Estimated by a model fitted to DFT

[ML-HSE06] 2H-MoS2, Ga on S's site next to Ni on Mo's site: binding energy (positive if they attract) (Ga_S(+1) + Ni_Mo(0) → Ga_S–Ni_Mo(+1)) = 1.02 eV
[estimated HSE06] wurtzite AlN (space group P63mc), Y-on-Al substitution next to the Br_N substitutional defect: binding energy (positive if they attract) (Br_N(+2) + Y_Al(0) → Br_N–Y_Al(+2)) = 0.21 eV
[ML-estimated HSE06] zinc-blende GaAs, nearest-neighbour pair of Na occupying one Ga site and one Zr atom in place of a host Ga atom: binding energy for E_F pinned at the valence band's top = 0.28 eV
[ML-estimated HSE06] α-Al2O3, nearest-neighbour pair of Ga at a site normally held by Al and La on the Al sublattice: binding energy of the +2 complex = 0.18 eV
[ML-HSE06] β-Si3N4, I-on-N substitution immediately neighbouring the C_i defect: fixed-charge binding energy (q = +2) = 0.63 eV
[surrogate HSE06] 4H-SiC, one N atom in place of a host Si atom in the first coordination shell of a single Fe atom replacing C: neutral complex dissociation energy = 2.82 eV
[estimated HSE06] diamond-cubic Ge, interstitial K atom with Ga occupying one Ge site as its nearest neighbour: Fermi-level-dependent binding energy at the valence band's top = 0.42 eV
[ML-predicted HSE06] polar orthorhombic HfO2 (space group Pca21), Te_O-K_i complex: energy gain upon Te_O(+2) + K_i(+1) → Te_O–K_i(+3) = 0.06 eV
[ML-predicted HSE06] bixbyite In2O3, antimony on the indium site paired with a chlorine interstitial: binding energy (positive if they attract) (between neutral defects) = -0.36 eV
[ML-predicted HSE06] wurtzite BeO, Cu interstitial and a single Co interstitial side by side: binding energy (positive if they attract) (Co_i(+1) + Cu_i(+1) → Co_i–Cu_i(+2)) = -0.25 eV
[ML-estimated HSE06] alpha-quartz SiO2, nearest-neighbour pair of a vacant O site and a single N interstitial: charge-conserving binding energy for v_O(+2) + N_i(0) → v_O–N_i(+2) = 2.11 eV
[ML-HSE06] wurtzite GaN, Cd_Ga substitutional defect in the first coordination shell of Hf occupying one Ga site: fixed-charge binding energy for Cd_Ga(0) + Hf_Ga(+1) → Cd_Ga–Hf_Ga(+1) = 0.17 eV
[ML-HSE06] crystalline InGaZnO4, with Ga and Zn ordered in rows, nearest-neighbour configuration of As occupying one Ga site and substitutional Cd on the Zn site: fixed-charge binding energy for As_Ga(0) + Cd_Zn(0) → As_Ga–Cd_Zn(0) = 0.12 eV
[ML-HSE06] diamond cubic Si (space group Fd-3m), C_Si-Pd_Si pair: defect-pair binding energy for C_Si(0) + Pd_Si(-1) → C_Si–Pd_Si(-1) = 0.52 eV
[surrogate HSE06] zinc-blende AlAs (space group F-43m), complex of In on the Al site and Re substituting for Al: complex binding energy with E_F at the conduction band's bottom = 0.06 eV
[ML-predicted HSE06] bulk 2H-WS2, Al atom occupying a W site paired with an extra, interstitial H atom: equilibrium binding energy at the conduction band's bottom = 1.22 eV